Machine-learning estimates (not simulated directly).

[ML-HSE06+SOC] AlSb/In₀.₁₈₇₅Ga₀.₈₁₂₅As₀.₅₆₂₅Sb₀.₄₃₇₅ heterostructure grown on InP(110) (remark: this method failed a lab check): conduction band step from AlSb to In₀.₁₈₇₅Ga₀.₈₁₂₅As₀.₅₆₂₅Sb₀.₄₃₇₅ = -0.36 eV
[ML-r2SCAN] amorphous SiO₂/HfO₂ gate stack with 75% W–25% Sc oxide dipole layer (remark: a learned potential made the glass; this method failed a lab check; the HfO2 is largely crystalline): ΔVth = -0.156 V